Neural-network predictions for real and hypothetical materials.

formula  symmetry  system  functional  remark  result
RbBC  P6₃/mmc  -  ML-r2SCAN  -  r2SCAN-BTE orientationally averaged lattice thermal conductivity at room temperature in the isotopically pure limit 40 W/m-K
Pd₃Ni₃Mo  R3m  -  ML-r2SCAN  -  K0 209 GPa
amorphous Ge37Ga25S38  -  -  ML-r2SCAN with HSE06's shift  a learned potential made the glass; this method failed a lab check  estimated Tauc bandgap Eg 0.93 eV
junction between GaAs₀.₆₈₇₅P₀.₃₁₂₅ and Al₀.₀₆₂₅Ga₀.₉₃₇₅As₀.₆₂₅Sb₀.₃₇₅ (substrate: In₀.₇₅Ga₀.₂₅P(001))  -  -  ML-HSE06 with spin–orbit coupling  this method failed a lab check  band offset CBM(second layer) − CBM(first layer) 0.03 eV
InAs with an a-AlNdO₃ overlayer  -  -  ML-r2SCAN with hybrid band edges  a learned potential made the glass; this method failed a lab check; 4f levels left out  conduction band offset (insulator relative to the semiconductor) 3.46 eV
AlBiBaSe₄  P4₁22  -  ML-HSE06  -  estimated energy gap 2.12 eV
two-layer CrO₃  -  -  ML-r2SCAN+rVV10  this method failed a lab check  separation work 0.283 J m⁻²
Zr₃GeO₈  I4̄2m  tungsten substitutional on zirconium  ML-r2SCAN with HSE06 band edges  further charges may be stable  (+1/0) CTL above the VBM 3.61 eV
FeBa₂B₆O₁₂  Pmc2₁  -  ML-r2SCAN+U  without LO-TO splitting  ω_max(Γ) 1489 cm⁻¹
SnZnAs₂O₆  Cm  -  ML-r2SCAN  -  electron band mass 0.83 m0
LaTiO3  Pbcm  (010) surface, from the bulk band edges  ML-HSE06  -  ionization energy 2.81 eV
LuSe  P6̄m2  -  ML-r2SCAN  -  estimated energy gap 0.00 eV
ZnCu₂Y₂  Immm  -  ML-HSE06  -  estimated energy gap 0.00 eV
Ta2NbRu3Si3  Amm2  (140) surface  ML-r2SCAN  -  workfunction 4.48 eV
Ti₅KTe₈  C2/m  -  ML-r2SCAN  -  estimated energy gap 0.00 eV
La₅GeTe₄(1 1 0) slab  I4/m  -  ML-r2SCAN+rVV10  -  workfunction 2.65 eV
Ga3RhPd2InSn2  Amm2  -  ML-r2SCAN  -  estimated energy gap 0.00 eV
Al8GeO14  Pmc21  -  ML-r2SCANh  without LO-TO splitting  ω_max(Γ) 1038 cm⁻¹
AlRuNiZr  F4̄3m  -  ML-r2SCAN  -  estimated energy gap 0.00 eV
Au₇Cu₁₁Ge₂(1 0 0) slab  P1  -  ML-r2SCAN  -  γ_surf 1.10 J m⁻²
junction between PbZr₀.₇₅Sn₀.₂₅O₃ and K₀.₅Na₀.₅Ta₀.₂₅Nb₀.₇₅O₃ (substrate: KTaO₃(001))  -  -  an ML model of a dielectric-dependent hybrid with spin–orbit coupling  this method failed a lab check  band offset VBM(first layer) − VBM(second layer) 0.69 eV
stack with a mixed oxide of titanium (75%) and lutetium (25%) between amorphous SiO₂ and amorphous HfO₂  -  -  ML-r2SCAN  a learned potential made the glass; this method failed a lab check; the HfO2 is largely crystalline  threshold voltage shift -0.063 V
InNi₂Co₂Mn₂Ge(0 0 1) slab  Pmmm  -  ML-r2SCAN  -  γ_surf 1.67 J m⁻²
film of Ni(111) on Ta₂O₅(110)  -  -  ML-r2SCAN+rVV10 with HSE06 band edges  -  n-type Schottky barrier 1.87 eV
film of Cu(001) on NaTaO₃(120)  -  -  ML-r2SCAN+rVV10 with HSE06 band edges  -  n-type Schottky barrier 0.11 eV
Co3SiB3O11  R3m  -  ML-r2SCAN  -  high-frequency dielectric constant 5.22
PbTiO3/KTa0.25Sb0.75O3 on SrTiO3(001)  -  -  an ML model of a dielectric-dependent hybrid with spin–orbit coupling  this method failed a lab check  band offset CBM(second layer) − CBM(first layer) -0.62 eV
CuRb₂F₅  P4/mmm  barium substitutional on rubidium  ML-r2SCAN with HSE06 band edges  further charges may be stable  (+1/0) CTL above the VBM 2.48 eV
U₃O₁₃P₂  P2₁/c  -  ML-r2SCAN+rVV10  -  estimated energy gap 0.90 eV
Na2B2O(PO4)2  P-1  -  ML-r2SCAN  -  hole eff. mass 10.3 m0
P-3m1 Sb2Te(0001) on Amm2 La4O4Se3(010)  -  -  ML-r2SCAN+rVV10 with HSE06 band edges  this method failed a lab check  n-type Schottky barrier 1.38 eV
amorphous Ge72Te28 oxide  -  -  ML-r2SCAN+rVV10  a learned potential made the glass  mass density 4.43 g/cm³